Neural-network predictions for materials that may not exist (not first-principles results):

crystal	symmetry	functional	ε_∞
triclinic Ca2HfTiSi2O10	No. 2	ML-PBE0	3.4
orthorhombic MgGa4O7	No. 31	ML-HSE	2.9